Surrogate-model predictions

[ML-predicted r²SCAN+rVV10] Pm-3m PrCd(100) on P63mc ZnO(11-20) (remark: this method failed a lab check: work of separation): work of separation per unit area = 2.72 J/m²
[ML-predicted r²SCAN+rVV10] film of hexagonal Nb3Te4(10-10) on cubic CdF2(110) (remark: this method failed a lab check: work of separation): work of separation per unit area = 1.3 J/m²
[ML-predicted r²SCAN+rVV10] P-6m2 WN(0001) on R-3m RbLaS2(10-14) (remark: this method failed a lab check: work of separation): work of separation per unit area = 1.56 J/m²
[ML-predicted r²SCAN+rVV10] P-62m TaN(10-11) on P6/mmm TiB2(10-12): work of separation per unit area = 3.37 J/m²